ML-r2SCAN with HSE06 band edges predicts that 6H-SiC(000-1) with a Mo overlayer (remark: this method failed a lab check) has a Schottky barrier Φ_n of 1.11 eV.
ML-HSE06 with spin–orbit coupling predicts that Al0.1875In0.8125As/In0.1875Al0.8125As0.625Sb0.375, strained to In0.75Al0.25P (001) (remark: this method failed a lab check) has a VBO (In0.8125Al0.1875As relative to In0.1875Al0.8125As0.625Sb0.375) of -0.07 eV.
ML-r2SCAN+rVV10 with HSE06 band edges gives Pd3Te2(010) (Cmcm)/ZnS(110) (F-43m) (remark: this method failed a lab check) a Schottky barrier Φ_n of 1.74 eV.
ML-r²SCAN predicts that the dilute limit of Ge doping in Cu (copper) (space group #194) has a ΔH_sol (elemental solute reference) of 0.01 eV.
ML-r2SCAN+rVV10 predicts that the MnTeS4 homobilayer (remark: this method failed a lab check) has an interlayer separation energy of 0.316 J m-2.
an ML model of a dielectric-dependent hybrid with spin–orbit coupling gives β-Ga0.75Al1.25O3/β-Al0.5In0.25Ga1.25O3, strained to β-In0.25Ga1.75O3 (001) (remark: this method failed a lab check) a VBO (β-Al1.25Ga0.75O3 relative to β-Al0.5In0.25Ga1.25O3) of -0.22 eV.
ML-r2SCAN+rVV10 with HSE06 band edges predicts that ML WSe2 contacted by Ag(100) (remark: this method failed a lab check) has a Schottky barrier Φ_n of 0.59 eV.
ML-BEEF-vdW, on RPBE's structures gives the (103) surface plane of YV2Co2 (space group #139) an energy of adsorption E_ad of oxygen at the BEEF-vdW level of -2.74 eV.
ML-r2SCAN+U predicts that Ti2(CO3)3 (space group #2) has an effective mass of electrons of 5.0 mₑ.
ML-r2SCAN+rVV10 with HSE06 band edges gives ML MoSi2N4 contacted by Ni(100) (remark: this method failed a lab check) a Schottky barrier Φ_n of 0.01 eV.
ML-r2SCAN+rVV10 predicts that ML WSe2 contacted by Y(10-10) has an ideal work of separation (unrelaxed) of 1.91 J m-2.
ML-r2SCAN+rVV10 gives ZnAl2Te3Se (space group #1) (temperature: 300) a r2SCAN-BTE orientationally averaged lattice thermal conductivity at 300 K in the isotopically pure limit of 7.5 W/(m·K).